Machine-learning estimates, not calculations

A defect pair of the vanadium interstitial and Mo substituting for Sn in alpha-SnO [P4/nmm] was studied in ML-HSE, where its pair binding energy (Mo_Sn⁺¹ + vanadiumᵢ⁺² -> (Mo_Sn-vanadiumᵢ)⁺³, positive if bound) equals 0.3 eV. The Cd_Hf-O_i complex in polar orthorhombic HfO2 was studied in estimated HSE06, where its association energy for Cd_Hf(0) + O_i(+2) → Cd_Hf–O_i(+2) equals 1.06 eV. Within surrogate HSE06, Mg on Ga's site next to interstitial Co in wurtzite GaN [P63mc] is found to have a Fermi-level-dependent binding energy at the valence band's top of 1.53 eV. The first-neighbour pair formed by the Sc_Si substitutional defect and Cr at a site normally held by C in 4H-SiC [P63mc] was studied in ML-predicted HSE06, where its binding energy (positive if they attract) (Cr_C(+2) + Sc_Si(-1) → Cr_C–Sc_Si(+1)) equals 1.62 eV. The complex formed by the potassium interstitial and the vanadium interstitial in quartz (SiO2) [#154] was studied in estimated HSE06 (remark: shallow levels aren't counted), where its transition level above valence band (0/-1) equals 7.38 eV. C on interstitial sites in the -2 charge state in GaAs [F-43m] (zinc-blende) was studied in surrogate r2SCAN, where its long-range migration barrier equals 0.97 eV. Ga on S's site next to interstitial F in molybdenite (MoS2) [P63/mmc] was studied in estimated HSE06 (remark: shallow levels aren't counted), where its energy of the 0/-1 transition above the valence band top equals 0.81 eV. Within ML-estimated HSE06, the Mn_i defect as a nearest neighbour of substitutional C on the O site in A-La2O3 is found to have a binding energy at E_F = the conduction band's bottom of 0.3 eV. Within estimated HSE06, S on the Si sublattice and an extra Cu atom between lattice sites side by side in diamond cubic Si is found to have a binding energy of the neutral pair of 1.14 eV. Within ML-predicted HSE06, a vacant N site directly beside Fe at a site normally held by Al in w-AlN is found to have a E_B (neutral) of 2.61 eV. K occupying one Y site next to Sn occupying one Y site in C-type Y2O3 was studied in ML-HSE06, where its binding energy of the complex formed via K_Y(-2) + Sn_Y(+1) → K_Y–Sn_Y(-1) equals 0.91 eV. Within ML-HSE06, substitutional S on the Si site and one Sc atom in place of a host Ge atom on neighbouring sites in SiGe, ordered as zinc blende (the real alloy is random) is found to have a fixed-charge binding energy for S_Si(0) + Sc_Ge(-1) → S_Si–Sc_Ge(-1) of 0.85 eV. A complex of substitutional F on the O sublattice and N in place of one O atom in wurtzite ZnO [P63mc] was studied in surrogate HSE06, where its binding energy (Fermi level at mid-gap) equals 0.45 eV. An In_Zr substitution beside Be replacing a Hf atom in HfZrO4 [Pc] (an ordered alloy) was studied in estimated HSE06 (remark: shallow levels aren't counted), where its position of the 0/-1 level above the VBM equals 1.05 eV. Within estimated HSE06, Sn on the Ge sublattice immediately neighbouring the Cr interstitial in diamond-cubic Ge [Fd-3m] is found to have a binding energy of the pair in charge state +1 of 0.08 eV. Al on Sc's site next to Ta on Sc's site in cubic Sc2O3 was studied in surrogate HSE06, where its binding energy in the neutral charge state equals 0.16 eV.